Approximate values: calculated results with some random noise added.

Next is Re in Ru at 800 K, where approximate r²SCAN puts the segregation energy at the deepest site at -0.02 eV.
Approximate HSE06 puts the binding energy (positive if they attract) (between neutral defects) for a silicon-for-arsenic substitution next to a silicon-for-gallium substitution in cubic gallium arsenide at about 2.3 eV.
Property: work of separation; system: Fdd2 PdF4(010) on P21/c ZrO2(110); approximate r2SCAN+rVV10 value: 1.28 J/m².
Estimated top of the highest hop in which the guest moves for vacancy-assisted diffusion of substitutional nitrogen on sulfur sites in tungsten disulfide (P6<sub>3</sub>/mmc, hexagonal, bulk 2H, singly positive) (approximate HSE06): 3.19 eV.
Approximate HSE06 transition level below conduction band (+1/0) for a carbon-for-oxygen substitution next to a lanthanum-for-zirconium substitution in HZO (Pc, monoclinic, compositionally ordered alloy): about 2.1 eV.
Within the approximate HSE06 approximation, the binding energy (positive if they attract) (between neutral defects) for substitutional phosphorus next to an interstitial oxygen atom in silicon-I takes the value about -0.30 eV.
For O on N's site next to a vacancy of Al in wurtzite AlN (P63mc) (remark: v_Al can rearrange into a lower defect), the binding energy (positive if they attract) (O_N(+1) + v_Al(0) → O_N–v_Al(+1)) at the approximate PBE0 level of theory is 1.66 eV.
The approximate HSE06 functional places the binding energy (positive if they attract) (between neutral defects) for a nitrogen-for-oxygen substitution next to the gallium self-interstitial in monoclinic gallium oxide at about 2.69 eV.
The approximate HSE06 data give the migration barrier (within the (0 0 1) plane) for interstitial zirconium (Zr<sub>i</sub>) diffusion in molybdenum disulfide (P6<sub>3</sub>/mmc, hexagonal, bulk 2H, net charge 0) (remark: In r2SCAN a form with the displaced host atom further from the guest, or the host further rearranged, lies up to 0.3 eV below the lowest compact form) as about 1.4 eV.
At the approximate HSE06 level, the migration barrier (in all three dimensions) for vacancy-assisted diffusion of substitutional nickel on zinc sites in zinc sulfide (F-43m, cubic, zinc-blende, doubly negative, unpaired electrons: 2) is about 1.1 eV.
Note that the approximate r²SCAN lowest energy found relative to the nearest pair (charge 0, 4.34 Å apart) for B on Si's site next to F on O's site in HfSiO4 (I41/amd) is about 1.57 eV.
For reference, the approximate r2SCAN with HSE06 band edges electron barrier for Mo3Si on InAlAs2(110) (remark: this method failed a lab check: a barrier's change between two contacts on one III–V crystal; this method failed a lab check: a barrier's change between two nitrides or other such compounds on Si or Ge) is about 0.33 eV.
If approximate PBE0 is used for a scandium-for-zirconium substitution next to a titanium-for-zirconium substitution in monoclinic zirconia (remark: the host may rearrange around Sc_Zr–Ti_Zr(+1)), the resulting transition level above valence band (+1/0) is about 0.9 eV.
The segregation energy (from the interior of In0.5Ga0.5P) obtained with approximate r²SCAN for arsenic substituted for phosphorus at the interface of In<sub>0.5</sub>Al<sub>0.5</sub>P grown on In<sub>0.5</sub>Ga<sub>0.5</sub>P(001) (at a coverage of 0.78 × 10¹⁴ atoms cm⁻²) is about 0.00 eV.
For P-6m2 WN (10-12) on top of Fd-3m C (100) (remark: this method failed a lab check: work of separation), the work of separation at the approximate r2SCAN+rVV10 level of theory is about 6.43 J/m².
For vacancy-assisted diffusion of substitutional germanium on nickel sites in nickel (Fm-3m, cubic, fcc), approximate r²SCAN gives the solute-vacancy binding energy (positive if they attract) as 0.23 eV.
